Predictions of a model fitted to DFT for known or invented materials (not calculations).

- LiNiScF6 (P42nm): ML-r2SCAN+U shifted to the HSE06 gap double refraction for 589 nm light 0.032
- Pb2Br3F (C2/m): ML-r2SCAN+rVV10 shifted to the HSE06 gap double refraction for 589 nm light 0.091